{"formula": "PdScP", "sg": "Pnma", "xc": "ML-HSE06", "predicted E_g [eV]": 0.0}
{"formula": "CdMg2O3", "sg": "Cc", "xc": "ML-HSE06", "predicted E_g [eV]": 3.3}
{"formula": "PtSnMg2F8", "sg": "P4_12_12", "xc": "ML-HSE06", "predicted E_g [eV]": 3.2}
{"formula": "MgZrO3", "sg": "R-3c", "xc": "ML-DD-RSH-CAM with spin-orbit coupling", "predicted E_g [eV]": 7.2}
{"formula": "BiS2H", "sg": "Pnma", "xc": "ML-HSE06", "predicted E_g [eV]": 2.3}
{"formula": "YCoHfN3", "sg": "Cm", "xc": "ML-HSE06", "predicted E_g [eV]": 1.5}
{"formula": "HInGeSe4", "sg": "I-4", "xc": "ML-DD-r2SCANH with spin-orbit coupling", "predicted E_g [eV]": 2.6}
{"formula": "Fe4VTa3O16", "sg": "R-3m", "xc": "ML-HSE06", "predicted E_g [eV]": 2.9}
{"formula": "Sr11Sb10", "sg": "I4/mmm", "xc": "ML-HSE06", "predicted E_g [eV]": 0.1}
{"formula": "ScLi2RbCl6", "sg": "R-3", "xc": "ML-HSE06", "predicted E_g [eV]": 5.7}
{"formula": "NpRbO4", "sg": "P2_1/c", "xc": "ML-HSE06", "predicted E_g [eV]": 3.2}
{"formula": "YLa2Sb3", "sg": "Immm", "xc": "ML-HSE06", "predicted E_g [eV]": 0.0}
{"formula": "BeGeAs2", "sg": "I-42d", "xc": "ML-DD-RSH-CAM with spin-orbit coupling", "predicted E_g [eV]": 1.2}
{"formula": "ZnK2GaF8", "sg": "P-1", "xc": "ML-HSE06", "predicted E_g [eV]": 1.8}
{"formula": "RuFr2COF5", "sg": "I4mm", "xc": "ML-HSE06", "predicted E_g [eV]": 3.1}
{"formula": "Mg32Bi15SbO72", "sg": "P3", "xc": "ML-HSE06", "predicted E_g [eV]": 2.9}
{"formula": "HgAg2TeI2", "sg": "P1", "xc": "ML-HSE06", "predicted E_g [eV]": 2.1}
{"formula": "WAu3Te3", "sg": "P6322", "xc": "ML-HSE06", "predicted E_g [eV]": 0.0}
{"formula": "Ag3SeF8", "sg": "C222", "xc": "ML-HSE06", "predicted E_g [eV]": 0.0}
{"formula": "K2NaSb", "sg": "F-43m", "xc": "ML-HSE06", "predicted E_g [eV]": 1.5}
{"formula": "SnHg2F8", "sg": "R-3", "xc": "ML-HSE06", "predicted E_g [eV]": 3.5}
{"formula": "Bi6SO12", "sg": "R-3", "xc": "ML-DD-r2SCANH with spin-orbit coupling", "predicted E_g [eV]": 3.8}
{"formula": "VCuRb2Te4", "sg": "Fddd", "xc": "ML-HSE06", "predicted E_g [eV]": 1.1}
{"formula": "Ca3Al2Ge3O12", "sg": "I41/acd", "xc": "ML-HSE06", "predicted E_g [eV]": 5.5}
{"formula": "W3InTlMn2O16", "sg": "C2", "xc": "ML-HSE06", "predicted E_g [eV]": 2.9}
{"formula": "KLi6Zr2NbO10", "sg": "I4mm", "xc": "ML-HSE06", "predicted E_g [eV]": 4.6}
{"formula": "Ca3MgO4", "sg": "P2/m", "xc": "ML-HSE06", "predicted E_g [eV]": 5.5}
{"formula": "K12Ge3Se2S4O9", "sg": "C2", "xc": "ML-GW (G₀W₀@HSE06)", "predicted E_g [eV]": 4.7}
{"formula": "TaAgLi2Si4O12", "sg": "P1", "xc": "ML-HSE06", "predicted E_g [eV]": 4.9}
{"formula": "Sn3NiCa2", "sg": "Fmmm", "xc": "ML-HSE06", "predicted E_g [eV]": 0.0}
{"formula": "Th2NaAs3", "sg": "P-3m1", "xc": "ML-DD-RSH-CAM with spin-orbit coupling", "predicted E_g [eV]": 1.1}
{"formula": "IHg6F12", "sg": "R-3", "xc": "ML-HSE06", "predicted E_g [eV]": 0.0}